Calculated results with some random noise added

Formula  Space group  System  Theory  Remark  Result
MgO  -  Sc–Sc defect pair (Sc$_{\mathrm{Mg}}$–Sc$_{\mathrm{Mg}}$)  approximate HSE  -  binding energy (positive if they attract) (between neutral defects) 0.95 eV
CdTe  -  vacancy–F defect pair (V$_{\mathrm{Cd}}$–F$_{\mathrm{Te}}$)  approximate HSE  -  binding energy (positive if they attract) (Fermi level at mid-gap) 1.02 eV
HfZrO$_4$  No. 7  La–Al defect pair (La$_{\mathrm{Hf}}$–Al$_{\mathrm{Hf}}$), modeled as an ordered alloy  approximate HSE  the host may rearrange around Al_Hf–La_Hf(0)  transition level above valence band (0/-2) 1.73 eV
GaN  -  Si–Ca defect pair (Si$_{\mathrm{Ga}}$–Ca$_{\mathrm{Ga}}$)  approximate HSE  -  binding energy (positive if they attract) (between neutral defects) 3.57 eV
InP  -  interstitial W (W$_{\mathrm{i}}$) diffusion, charge state +1, unpaired electrons: 1  approximate r²SCAN  The search reached its limit of time before it had tried every likely hop, so a lower path is likelier than usual; If the spin changes on the way, to 3 unpaired electrons, the barrier in r2SCAN could be as low as 0.95 eV; If the spin changes on the way, to 3 unpaired electrons, the barrier in HSE06 could be as low as 0.78 eV  migration barrier (in all three dimensions) 1.1 eV
CuAu-I ordered InGaAs$_2$  No. 115  vacancy–Si defect pair (V$_{\mathrm{As}}$–Si$_{\mathrm{Ga}}$), modeled as an ordered alloy  approximate HSE  -  binding energy (positive if they attract) (Fermi level at the valence band's top) -0.93 eV
AlN  -  S–O defect pair (S$_{\mathrm{N}}$–O$_{\mathrm{N}}$)  approximate HSE  -  binding energy (positive if they attract) (O_N(+1) + S_N(+1) → O_N–S_N(+2)) -0.52 eV
diamond-cubic Ge  Fd-3m  C on Ge's site next to C on Ge's site  approximate HSE  -  binding energy (positive if they attract) (C_Ge(0) + C_Ge(0) + 3 e⁻ → C_Ge–C_Ge(-3)) -0.6 eV
YOF  No. 166  interstitial B (B$_{\mathrm{i}}$) diffusion, rhombohedral, charge state -1  approximate r²SCAN  At the lowest form the closed shell isn't the lowest electronic state  migration barrier (within the (0 0 1) plane) 0.9 eV
MoS$_2$  No. 194  interstitial H (H$_{\mathrm{i}}$) diffusion, bulk 2H, charge state +1  approximate HSE  -  migration barrier (within the (0 0 1) plane) 0.07 eV
Si2N2O  Cmc21  Zn migration by the interstitial mechanism, orthorhombic, charge +2  approximate HSE  -  migration barrier (along [0 0 1]) 0.46 eV
ZrSiO$_4$  No. 141  interstitial Ni (Ni$_{\mathrm{i}}$) diffusion, zircon-type, charge state +2, unpaired electrons: 2  approximate r²SCAN  -  migration barrier (along [0 0 1]) 0.5 eV
4H-SiC  P63mc  Cl on C's site next to Ga on Si's site  approximate HSE  -  binding energy (positive if they attract) (Cl_C(-1) + Ga_Si(-1) → Cl_C–Ga_Si(-2)) 0.47 eV
β-Si$_3$N$_4$  -  Al–Al defect pair (Al$_{\mathrm{Si}}$–Al$_{\mathrm{Si}}$)  approximate HSE  -  transition level above valence band (-1/-2) 2.03 eV
alpha-Al2O3  R-3c  N on O's site next to N on O's site  approximate HSE  N_O–N_O(+4) may not be converged; the host may rearrange around N_O–N_O(+3); the host may rearrange around N_O–N_O(+4)  transition level above valence band (+4/+3) 0.84 eV
hexagonal La2O3  P-3m1  interstitial H next to interstitial O  approximate HSE  the host may rearrange around H_i–O_i(-3); H_i–O_i(-3) may not be converged  binding energy (positive if they attract) (Fermi level at the conduction band's bottom) 0.08 eV